Estimates, from a fitted model

Columns: ML-estimated band gap [eV]; ML-estimated heat of formation [eV/atom]
Zn<sub>0.9</sub>Ni<sub>0.1</sub>SnO<sub>3</sub> | 3.56, -1.9
TlP3ZnS6 | 2.42, -0.40
LiVO<sub>1.7</sub>Cl<sub>0.3</sub> | 1.26, -2.4
Ba<sub>3</sub>Ho<sub>2</sub>(AsS<sub>4</sub>)<sub>4</sub> | 2.48, -1.2
Cs<sub>1.84</sub>Rb<sub>0.16</sub>Hg<sub>6</sub>Se<sub>7</sub> | 1.11, -0.53
SiAs<sub>0.2</sub>S<sub>0.8</sub> | 1.64, -0.49
Cd(SbSe2)2 | 1.14, -0.36
Sr<sub>2</sub>Mn<sub>2</sub>Si<sub>3</sub>C<sub>6</sub>N<sub>10</sub> | 3.86, -0.57
Fe<sub>1.87</sub>Cu<sub>0.13</sub>O<sub>3</sub> | 2.18, -1.7
CoHF<sub>2</sub> (P6<sub>3</sub>/mmc) | 3.75, -1.7
NaGaS<sub>2</sub> | 3.55, -1.2
Li<sub>2.98</sub>Cu<sub>0.02</sub>PS<sub>4</sub> | 3.45, -1.1
RhSnS | 0.85, -0.58
Al<sub>0.3</sub>B<sub>0.7</sub>N | 5.97, -1.3
MgSr<sub>2</sub>Te<sub>3</sub> | 3.01, -1.6
Na<sub>4</sub>In<sub>6</sub>Si<sub>2</sub>Te<sub>3</sub>Se<sub>12</sub> | 2.27, -0.76
La<sub>5</sub>Pt<sub>0.01</sub>Cu<sub>6.32</sub>N<sub>7</sub>O<sub>4</sub> | 1.34, -1.3
Rb2Hg3S4 | 2.64, -0.69
Mg<sub>3</sub>Sb<sub>0.5</sub>Bi<sub>1.5</sub> | 0.13, -0.37
N<sub>13</sub>H<sub>8</sub>F<sub>2</sub>O | 4.80, -0.06
Mn<sub>3</sub>O<sub>3.6</sub>S<sub>0.4</sub> | 3.18, -2.0
C<sub>8</sub>H<sub>8.76</sub>Cl<sub>3.24</sub>Ag<sub>2</sub>CdO<sub>16</sub> | 3.60, -1.0
Ga<sub>0.92</sub>In<sub>0.08</sub>Se | 1.99, -0.8
CuGa<sub>0.96</sub>Al<sub>0.04</sub>Cr<sub>4</sub>S<sub>8</sub> (F-43m) | 1.42, -0.9